Estimates, from a fitted model

Columns: ML-estimated formation enthalpy [eV/atom]; ML-estimated coefficient of thermal conductivity [W/(m K)]; ML-estimated Debye characteristic temperature [K]; ML-estimated bulk modulus [GPa]
PrHBr<sub>4</sub>: -1.7, 0.74, 160, 23.6
Ni<sub>8</sub>Ga<sub>5</sub>Al<sub>36</sub>: -0.29, 45.3, 450, 102
PdCl4: -0.41, 3.26, 170, 15.7
Al6Ni2S11: -1.2, 3.10, 370, 56
KZnC4Se2N5: 0.07, 1.74, 180, 12.3
AgSiSeN: -0.42, 1.15, 240, 54
Gd2NdO2: -2.5, 5.9, 270, 80
CrZnO<sub>4</sub>: -1.7, 3.52, 430, 77
GeBi4S7: -0.34, 0.72, 210, 41.8
Er2Na2HoBr3Cl8: -2.3, 0.85, 170, 21.2
Rb2TlZnBr3Cl4: -1.4, 0.392, 130, 13.4
orthorhombic NaTa<sub>0.4</sub>I<sub>0.6</sub>O<sub>2</sub>F<sub>2</sub> (Cmcm): -2.2, 0.85, 260, 32.6
MgNi: -0.15, 119, 400, 86
RhSnNi<sub>2</sub>: -0.30, 39.2, 300, 183
CeLu3MnGa3O12: -3.1, 3.17, 420, 170
CsSc: 0.12, 4.46, 110, 8.2
CuRbF<sub>3</sub>: -2.4, 2.03, 300, 48.5
NiCaCl<sub>4</sub>: -1.8, 1.89, 230, 25.2
SmNdO<sub>3</sub>: -3.8, 2.08, 390, 143
AlBi25O39: -1.3, 1.09, 230, 63
Fe0.9Sb0.1S1.33: -0.53, 2.76, 330, 65
In<sub>24</sub>Y<sub>5</sub>: -0.34, 31.7, 180, 54
Y<sub>4</sub>As<sub>23</sub>Pd<sub>6</sub>: -0.57, 5.7, 290, 96
Ta<sub>13</sub>Pr: 0.01, 16.1, 240, 174